# Machine-learning estimates for known or invented materials (not calculations)

C6 Co1 Ti5 (C2/m) by ML-r2SCAN => plasma frequency 3.00 eV
O12 Rh1 Ru4 Ti1 (Cmmm) by ML-r2SCAN, from the Fermi surface => mean plasma frequency 1.84 eV
BaSrAuMg (R3m) by ML-r2SCAN+rVV10 => plasma frequency 3.12 eV
Ag12 Mg1 Zn6 (C2/m) by ML-r2SCAN => plasma frequency 7.40 eV
Ba4 Si3 Te1 (Pmm2) by ML-r2SCAN, from the Fermi surface => mean plasma frequency 1.52 eV
Ca12 Ge3 N7 Ta1 (Cm) by ML-r2SCAN => plasma frequency 1.68 eV
Hf2ScTa10Ge2C6 (Cm) by ML-r2SCAN => plasma frequency 2.80 eV
Ga3 Mg2 Pd8 Zn1 (P4mm) by ML-r2SCAN => plasma frequency 5.88 eV